ML-r2SCAN+rVV10 predicts that the (21$\bar{3}$2) surface plane of Hg$_{11}$Tl [P6/mmm] has a surface energy σ of 0.44 J/m².

ML-r2SCAN predicts that MnZn$_7$O$_8$ [P3m1] has a mean κ$_{lat}$ at room temperature with no phonon–isotope scattering (r2SCAN phonon BTE) of 30.3 W/mK.

ML-HSE06 gives the (110) surface of CaCdGe2O6 [C2/c] (from the bulk band edges) a valence band maximum below the vacuum level of 8.19 eV.

ML-r2SCAN predicts that SnCa$_3$Zn [P2$_1$/m] has an enthalpy of formation of -0.47 eV atom⁻¹.

ML-r2SCAN predicts that Sr$_2$Y$_{15}$Zn$_3$Ga$_3$Ru [C2/m] has a free-carrier plasma frequency of 1.36 eV.

ML-r2SCAN predicts that Al$_{0.38}$Y$_{0.35}$Si$_{0.27}$O$_{1.635}$ glass (remark: a learned potential made the glass) has a predicted bandgap with tail states of 4.49 eV.

ML-HSE06 + spin-orbit coupling predicts that InAs/Al0.375Ga0.625As on GaAs(110) (remark: this method failed a lab check) has a valence band step from the second layer to the first layer of 0.63 eV.

ML-HSE06 gives amorphous Si75Al22Y3 oxide (remark: a learned potential made the glass) a predicted bandgap with tail states of 6.01 eV.

ML-r2SCAN predicts that 6H-SiC(0001) with a ScAl$_3$ overlayer has an interface energy E$_{int}$ of 1.63 J/m².

ML-r2SCAN predicts that N-terminated diamond(110) with a Rh overlayer has an interface energy E$_{int}$ of 5.07 J/m².

ML-r2SCAN with HSE06 band edges predicts that antisite In on the Y sublattice in orthorhombic perovskite yttrium indate (remark: further charges may be stable) has a charge-state transition level (0/-1) referenced to the VBM of 4.05 eV.

ML-r2SCAN+U and HSE06 gives TlNiAlF$_6$ [P312] an ε$_s$ of 8.5.

ML-r2SCAN+rVV10 predicts that the AgAlTe$_2$(110)/Na$_2$NiO$_2$(001) (Immm) interface, lattice match 2 (remark: this method failed a lab check) has an ideal work of separation (W$_{sep}$) of 0.28 J/m².

ML-r2SCAN+rVV10 gives Al$_{0.48}$Zr$_{0.38}$Bi$_{0.14}$O$_{1.69}$ glass (remark: a learned potential made the glass) a formation energy per atom of -3.16 eV atom⁻¹.

ML-r2SCAN+rVV10 predicts that the (001) surface of La4AuSi5O18 [P1] has a surface energy σ of 0.88 J/m².

ML-DD-r2SCANH with spin-orbit coupling gives Ba$_4$SnO$_6$ [R$\bar{3}$c] a predicted electronic band gap of 5.31 eV.

ML-r2SCAN+rVV10 with HSE06 band edges predicts that the VH$_2$(111)/Ni$_4$Si(010) (Cm) contact (remark: this method failed a lab check) has an n-SBH of 0.91 eV.

ML-r2SCAN+rVV10 gives the SrSb$_2$O$_6$(10$\bar{1}$2)/hexagonal CdSe(10$\bar{1}$0) interface (remark: this method failed a lab check) an ideal work of separation (W$_{sep}$) of 0.69 J/m².

ML-HSE06 gives the (011) surface of ZnAlCrSe4 [Imma] (from the bulk band edges) a valence band maximum below the vacuum level of 5.77 eV.

ML-r2SCAN+rVV10 predicts that Pb$_3$O$_2$I$_2$ [Pnma] has a hole effective mass of 1.96 m₀.

an ML model of a dielectric-dependent hybrid + spin-orbit coupling predicts that the KSb$_{0.5}$Ta$_{0.5}$O$_3$–PbZrO$_3$ heterointerface, pseudomorphic on KNbO$_3$(001) (remark: this method failed a lab check) has a valence band step from the second layer to the first layer of -1.29 eV.

ML-r2SCAN+U predicts that Sc3Nb2CrO12 [P-62m] has a shear modulus G of 77 GPa.

ML-r2SCAN predicts that Rb3GaP2 [Ibam] has an enthalpy of formation of -0.52 eV atom⁻¹.

ML-r2SCAN with hybrid band edges predicts that a-Hf$_{0.8}$Zr$_{0.2}$O$_2$ in contact with InP (remark: a learned potential made the glass; this method failed a lab check) has an electron injection barrier of 2.52 eV.